Compound, Space group, System, Functional, Remark, Result
Dy2InS4Cl, C2/m, "(3 1 -1) surface plane, from the bulk band edges", ML-HSE06, 4f levels left out, valence band maximum below the vacuum level 6.60 eV
NbAl3 on AlGaSb2(001), -, -, ML-r²SCAN, -, specific interface energy γi 1.35 J/m²
ZnSr2O2, I4/mmm, -, ML-r²SCAN, -, ΔHf -2.20 eV per atom
a-Si0.44Y0.28Mg0.23Ti0.05O1.63, -, -, an ML model of a learned potential, -, dens. 3.43 g/cm3
film of Er3Si5 on diamond (001), -, -, ML-r2SCAN with HSE06 band edges, this method failed a lab check; 4f levels left out, n-type SBH 4.38 eV
monolayer α-In2Se3 (octahedral In down) on Ti(10-10), -, -, ML-r2SCAN+rVV10 with HSE06 band edges, this method failed a lab check, n-type SBH 0.07 eV
a-Ag5S10Se81Sn4, -, -, ML-r2SCAN+rVV10, a learned potential made the glass, ΔEf 0.07 eV per atom
C6H12N2O3, P-1, -, ML-r2SCAN+rVV10, -, me* 5.6 m₀
Rh9Ta3Zr4Hf2, I4mm, "single Rh ↔ Ta site swap, charge: 0", ML-r²SCAN, -, energy required to interchange two atoms on nearby lattice sites 0.90 eV
SnZrSe4, Imm2, (0 1 0) surface plane, ML-r²SCAN, -, NH3 adsorption energy (r2SCAN) -0.85 eV
VZnCsP6O18, P1, -, ML-r2SCAN+U, -, static dielectric constant 6.35
Y2Si2O7 (111) (thortveitite structure)–CuAu (101) interface, -, -, ML-r2SCAN+rVV10 with HSE06 band edges, -, n-type SBH 2.89 eV
CuInLi4O8, C2, -, ML-r²SCAN, without LO-TO splitting, highest Γ-point phonon frequency 826 cm⁻¹
LiPu2N3, Immm, -, ML-HSE06, -, predicted band gap 0.52 eV
Ag3AsO4 (silver arsenate), P-3m1, -, ML-GW (G₀W₀@r2SCAN), -, predicted band gap 1.54 eV
amorphous Ag77Ga23 oxide, -, -, ML-r2SCAN+rVV10, a learned potential made the glass, dens. 7.00 g/cm3
a-Si0.8Al0.2OxNy (N/(N+O) = 0.21), -, -, ML-r2SCAN+rVV10, a learned potential made the glass, ΔEf -2.52 eV per atom
Pb3Ni5, P63/mcm, (11-22) surface plane, ML-LDA, -, E_vac − EF 4.38 eV
TlGdMo2O8, P-1, -, ML-r²SCAN, -, effective mass of holes 2.83 m₀
R-3 Ba2BiSbO6(10-14) on Pm-3m CsBr(110), -, -, ML-r2SCAN+rVV10 with HSE06 band edges, -, ΔEv (Ba2BiSbO6 relative to CsBr) 1.39 eV
VSe5, Cmcm, -, ML-r2SCAN+rVV10, -, ħω_p 2.12 eV
a-Al0.9Zn0.1O1.45 on an InP substrate, -, -, ML-r2SCAN with hybrid band edges, a learned potential made the glass; this method failed a lab check, electron injection barrier 2.54 eV
Pt2CuCa7O12, C2, "single Ca ↔ Cu site swap, charge: 0", ML-r²SCAN, -, energy required to interchange two atoms on nearby lattice sites 0.13 eV
CoIrPtLa, P4/nmm, -, ML-r²SCAN, -, predicted band gap 0.00 eV